The (10-10) surface of Na2Ga8CuSnGe2Pt (P63/mcm) was studied in ML-DFT-r2SCAN, where its ΔE_ads(H2O) at the r²SCAN level equals -0.56 eV.
Within ML-r2SCAN+rVV10, the (10-10) surface plane of Sn2O4Se (No. 164) is found to have an E_surf of 0.49 J/m^2.
Sr2TiMn2FeO9 (No. 62) was studied in ML-HSE06, on the structure from r2SCAN+U, where its ε∞ equals 6.22.
Within ML-r2SCAN+rVV10, amorphous Ge0.33Te0.26Sb0.26Se0.15 (remark: a learned potential made the glass) is found to have a density of 5.51 g/cm^3.
Within ML-r2SCAN+rVV10 with HSE06 band edges, Ag(110) on AlN(11-20) (remark: this method failed a lab check) is found to have a barrier height ΦBn of 2.80 eV.
the amorphous ZrO2/CaZn interface was studied in ML-DFT-r2SCAN (remark: a learned potential made the glass), where its unrelaxed interfacial separation energy per unit area equals 2.96 J/m^2.
Within ML-DFT-r2SCAN, K2PdS2 (No. 36) (at 300 K) is found to have an isotopically pure κph of 2.58 W/mK.
Within an ML model of the study of a defect (r2SCAN, against HSE06's band edges), Pm at the Na position (PmNa) in 2H-NaTaS2 (remark: further charges may be stable) is found to have an energy of formation of the defect with the Fermi energy at the gap centre, in the growth limit that favours it of 1.42 eV.
Within ML-DFT-PBEsol, the (0001) surface plane of UCoGeF2 (No. 194) is found to have an E_surf of 0.48 J/m^2.
Within ML-DFT-r2SCAN, the (201) surface plane of CaTb2PdO5 (No. 127) is found to have an E_surf of 1.37 J/m^2.
Within ML-HSE06 + spin-orbit coupling, Zn0.625Cd0.375S0.125Se0.875/AlAs0.875Sb0.125 on Ge(110) (remark: this method failed a lab check) is found to have a ΔEv (Zn0.625Cd0.375S0.125Se0.875 relative to AlAs0.875Sb0.125) of -0.74 eV.
The (010) surface of Ta3B4 (Immm) was studied in ML-DFT-r2SCAN, where its E_surf equals 3.49 J/m^2.
Within ML-HSE06 + spin-orbit coupling, In0.5625Ga0.4375As0.1875P0.8125/AlAs0.875P0.125 on GaAs(110) (remark: this method failed a lab check) is found to have a ΔEc (AlAs0.875P0.125 relative to In0.5625Ga0.4375As0.1875P0.8125) of 0.04 eV.
Within ML-DFT-r2SCAN, Na2LiP (No. 194) (temperature: 300) is found to have a mean κ_lat at 300 K with no phonon–isotope scattering (r2SCAN phonon BTE) of 2.53 W/mK.
the amorphous ZrO2/W3Sn interface was studied in ML-DFT-r2SCAN (remark: a learned potential made the glass), where its unrelaxed interfacial separation energy per unit area equals 0.77 J/m^2.
Within ML-DFT-r2SCAN, Cs11Rb3Cu2Sb2Pb2Se4 (Amm2) is found to have an electronic dielectric permittivity εel (r2SCAN meta-GGA) of 5.15.
Vacancy-mediated F self-diffusion in CsVF3 (No. 194) (ion charge: 1, path: the easiest) was studied in ML-HSE06 on a learned potential's paths, where its migration barrier equals 0.66 eV.
Within ML-r2SCAN+rVV10, Pd2Zr (No. 12) is found to have an estimated bandgap of 0.00 eV.
Within ML-DFT-r2SCAN, the YC2/InAs(110) interface is found to have an interfacial energy of -0.26 J/m^2.
LiCo14Ni6 (No. 164) was studied in ML-DFT-r2SCAN, where its plasma energy ħω_p equals 5.91 eV.
IrAsSe (P213) was studied in ML-DFT-r2SCAN, where its bulk modulus B equals 169 GPa.
K2SnO3 (No. 62) was studied in ML-r2SCAN+rVV10, where its hole effective mass equals 6.1 mₑ.
Within an ML model of a dielectric-dependent hybrid + spin-orbit coupling, CaSn0.25Ti0.75O3/NaNb0.75Sb0.25O3 on Ba0.5Pb0.5SnO3(001) (remark: this method failed a lab check) is found to have a ΔEv (CaSn0.25Ti0.75O3 relative to NaNb0.75Sb0.25O3) of -0.07 eV.
Within ML-DFT-r2SCAN, Hf6TeSe2O6 (No. 71) is found to have an estimated bandgap of 0.00 eV.